Rough figures, taken from calculations and perturbed at random

Within approximate HSE, a defect pair of Y on the Al site and Y on the Al site (YAl–YAl) in wurtzite AlN (P63mc) is found to have an E_b ((Y_Al-Y_Al)⁻¹ formed from Y_Al⁰ + Y_Al⁰ + e⁻, > 0 is attractive) of 0.15 eV.